Machine-learning estimates, not calculations

According to surrogate HSE06, the nearest-neighbour configuration of As on the O sublattice and the F_O substitutional defect in β-Ga2O3 (space group C2/m) (remark: shallow levels aren't counted) has a transition level above valence band (+1/0) of 2.15 eV.

According to ML-predicted r2SCAN, Re_C bound to a nearest-neighbour C vacancy in charge state +2 in C (diamond-cubic) has a long-range migration barrier of 7.86 eV.

At the ML-predicted HSE06 level, a complex of silver substituting for silicon and gallium in place of one silicon atom in diamond cubic Si shows a binding energy at E_F = the conduction band's bottom of 0.29 eV.

According to ML-predicted HSE06, an empty C lattice site with the Bi-on-C substitution as its nearest neighbour in 4H-SiC (space group P63mc) has a binding energy (positive if they attract) (Bi_C(0) + v_C(0) → Bi_C–v_C(0)) of 3.01 eV.

At the estimated HSE06 level, the Co interstitial and H at an interstitial site on neighbouring sites in cubic BN shows a binding energy of the complex formed via Co_i(+1) + H_i(0) → Co_i–H_i(+1) of 1.36 eV.

According to ML-HSE06, P on N's site next to interstitial Cr in α-GaN (remark: shallow levels aren't counted) has a thermodynamic +2/+1 level above the valence band of 1.75 eV.

At the estimated HSE06 level, the S_O substitutional defect with N substituting for O as its nearest neighbour in polar orthorhombic HfO2 shows a charge-conserving binding energy for N_O(-1) + S_O(0) → N_O–S_O(-1) of 0.09 eV.

At the ML-HSE06 level, Be in place of one Si atom paired with substitutional Zr on the Si sublattice in beta-Si3N4 (space group P63/m) (remark: shallow levels aren't counted) shows a location of ε(-1/-2) above the valence band edge of 1.53 eV.